Estimated by a model fitted to DFT

{"compound": "zincblende ZnTe", "system": "defect pair of a substitutional carbon impurity at the tellurium site and an oxygen interstitial", "method": "ML-predicted DFT-HSE06", "complex binding energy for (C_{Te}–O_{i})[+] formed from C_{Te}[0] + O_{i}[+] (positive = bound) [eV]": 1.06}
{"compound": "monoclinic HfO2", "space_group": "P21/c", "system": "F on O's site next to Li on Hf's site", "method": "ML-predicted DFT-HSE06", "complex binding energy for (F_{O}–Li_{Hf})[0] formed from F_{O}[+] + Li_{Hf}[-] (positive = bound) [eV]": 0.94}
{"compound": "α-GaN", "system": "defect pair of a gallium vacancy defect and a nitrogen self-interstitial", "method": "ML-predicted DFT-HSE06", "complex binding energy for (v_{Ga}–N_{i})[2-] formed from v_{Ga}[2-] + N_{i}[0] (positive = bound) [eV]": 3.19}
{"compound": "orthorhombic YF3", "system": "Sc_{i} migration, +1 charge state", "method": "estimated DFT-r2SCAN", "migration barrier [eV]": 1.21}